Machine-learning estimates, not calculations

[ML-r2SCAN+rVV10] Zn(0001) on RuB2(110) (ruthenium diboride structure) (remark: this method has passed no lab check, and failed one on pairs that react): interface separation energy = 1.94 J/m²
[ML-r2SCAN+rVV10] FePt(100) [P4/mmm]/AgCl(100) [Fm-3m] stack (remark: this method failed a lab check: work of separation): work of separation per unit area = 1.49 J/m²
[ML-r2SCAN+rVV10] Pa-3 CuS2(100) on F-43m AlAs(100) (remark: this method failed a lab check: work of separation): work of separation per unit area = 1.12 J/m²
[ML-r2SCAN+rVV10] PbSb2O6(11-20) [P-31m]/Be2C(111) [Fm-3m] stack: work of separation per unit area = 1.83 J/m²
[ML-r2SCAN+rVV10] Pm-3m Ni3Si(110) on Fdd2 Y3Ge5(001): work of separation per unit area = 3.64 J/m²
[ML-r2SCAN+rVV10] AuZn(100) [Pm-3m]/RbBr(100) [Fm-3m] stack (remark: this method failed a lab check: work of separation): work of separation per unit area = 0.4 J/m²
[ML-r2SCAN+rVV10] P42/mnm TaO2(110) on P-3m1 Sb2Te(0001): work of separation per unit area = 0.64 J/m²
[ML-r2SCAN+rVV10] Ta2Ni(110) [I4/mcm]/YCu5(0001) [P6/mmm] stack: work of separation per unit area = 4.46 J/m²
[ML-r2SCAN+rVV10] K3OI(100) [Pm-3m]/BN(100) [F-43m] stack: work of separation per unit area = 3.12 J/m²
[ML-r2SCAN+rVV10] Ag(111) [Fm-3m]/ScCl3(0001) [R-3] stack (remark: this method failed a lab check: work of separation): work of separation per unit area = 0.33 J/m²
[ML-r2SCAN+rVV10] Zr3O(10-11) [R-3c]/ScPd3(100) [Pm-3m] stack: work of separation per unit area = 3.85 J/m²
[ML-r2SCAN+rVV10] P63/mmc Zr(0001) on Fm-3m Au(110): work of separation per unit area = 3.97 J/m²
[ML-r2SCAN+rVV10] Ta2Ni(110) [I4/mcm]/GaSb(111)A [F-43m] stack (remark: this method failed a lab check: work of separation): work of separation per unit area = 3.18 J/m²
[ML-r2SCAN+rVV10] Zr(0001)/corundum-structured Al2O3(0001) interface (remark: this method failed a lab check: a work of adhesion's change between two substrates): interface separation energy = 1.95 J/m²
[ML-r2SCAN+rVV10] Fm-3m HfN(100) on P212121 BaSiO3(001) (remark: this method failed a lab check: work of separation): work of separation per unit area = 1.08 J/m²
[ML-r2SCAN+rVV10] LaGa2(0001) [P6/mmm]/InTaO4(110) [P2/c] stack (remark: this method failed a lab check: work of separation): work of separation per unit area = 3.2 J/m²
[ML-r2SCAN+rVV10] Sr(111)/BaO-ended BaTiO3(001) interface (remark: this method failed a lab check: a work of adhesion's change between two substrates): interface separation energy = 0.44 J/m²
[ML-r2SCAN+rVV10] Ni(001) on ZnF2(100) (rutile structure) (remark: this method has passed no lab check, and failed one on pairs that react): interface separation energy = 1.05 J/m²
[ML-r2SCAN+rVV10] Cu(110) [Fm-3m]/CaPtO3(010) [Cmcm] stack (remark: this method failed a lab check: work of separation): work of separation per unit area = 3.12 J/m²
[ML-r2SCAN+rVV10] Pt2Si(100) [I4/mmm]/KHoS2(10-14) [R-3m] stack (remark: this method failed a lab check: work of separation): work of separation per unit area = 1.11 J/m²
[ML-r2SCAN+rVV10] Fm-3m Ir(110) on R-3m Y2C(10-14): work of separation per unit area = 4.8 J/m²
[ML-r2SCAN+rVV10] P-3m1 HfS2(0001) on Pnnm CaCl2(010): work of separation per unit area = 0.17 J/m²
[ML-r2SCAN+rVV10] ZrO2(001) [P42/nmc]/AuBr(001) [P42/ncm] stack: work of separation per unit area = 0.23 J/m²
[ML-r2SCAN+rVV10] NbTe4(110) [P4/mcc]/AgAlTe2(101) [I-42d] stack (remark: this method failed a lab check: work of separation): work of separation per unit area = 0.3 J/m²
[ML-r2SCAN+rVV10] Ta(110)/ZnWO4(010) interface (remark: this method failed a lab check: a work of adhesion's change between two substrates): interface separation energy = 2.17 J/m²
[ML-r2SCAN+rVV10] Nb3Au(100) [Pm-3n]/Bi2OS2(001) [P4/nmm] stack (remark: this method failed a lab check: work of separation): work of separation per unit area = 2.66 J/m²
[ML-r2SCAN+rVV10] Ti5Se4(110) [I4/m]/Pt(100) [Fm-3m] stack: work of separation per unit area = 2.78 J/m²
[ML-r2SCAN+rVV10] P4/mmm CuAu(001) on I41/amd BaCu2O2(101) (remark: this method failed a lab check: work of separation): work of separation per unit area = 1.38 J/m²
[ML-r2SCAN+rVV10] P63/mcm Sc5Ge3(10-11) on R-3m Sr2NI(10-14) (remark: this method failed a lab check: work of separation): work of separation per unit area = 1.28 J/m²
[ML-r2SCAN+rVV10] CoSi(110) [P213]/YB12(110) [Fm-3m] stack: work of separation per unit area = 3.07 J/m²
[ML-r2SCAN+rVV10] Nb(111) [Im-3m]/ZrS2(0001) [P-3m1] stack (remark: this method failed a lab check: work of separation): work of separation per unit area = 2.35 J/m²
[ML-r2SCAN+rVV10] Zn2SnO4(100) [Imma] [spinel (110)]/LaYO3(001) [Pnma] stack: work of separation per unit area = 2.12 J/m²